Rough figures, taken from calculations and perturbed at random.

In this work, the unrelaxed work of separation for monolayer PdSe2 on 1T-TaS2 at the approximate r2SCAN+rVV10 level is 0.13 J/m².
The approximate r2SCAN+rVV10 prediction for the unrelaxed work of separation of monolayer Bi₂Te₃/Re (0001) is 1.6 J/m².
For In on amorphous SiO2 (remark: a learned potential made the glass), the unrelaxed work of separation expected from approximate DFT-r2SCAN is 0.12 J/m².
Based on approximate r2SCAN+rVV10, the unrelaxed work of separation for monolayer arsenene/In (101) is estimated at 0.17 J/m².
Density functional theory with approximate r2SCAN+rVV10 puts the unrelaxed work of separation for monolayer WSSe (S side down)/As (01-12) at about 0.14 J/m².
The unrelaxed work of separation for HfSiO₄ covered by NiSc (remark: a learned potential made the glass), according to approximate DFT-r2SCAN, is about 2.1 J/m².
System: Al₂O₃ covered by W₃Bi (remark: a learned potential made the glass); functional: approximate DFT-r2SCAN; unrelaxed work of separation: about 0.1 J/m².
Using approximate DFT-r2SCAN, we find that the unrelaxed work of separation for HfO₂ covered by crystalline AuIr (remark: a learned potential made the glass) is about 1.78 J/m².
